Machine-learning estimates for materials that may not exist

Crystal & Space group & Method & Result \\
\hline
BeGe2P2 & P-3m1 & ML-r²SCAN & formation energy -0.07 eV/atom \\
Sc2Rh9S13 & I-43d & ML-r²SCAN & plasma frequency 1.39 eV \\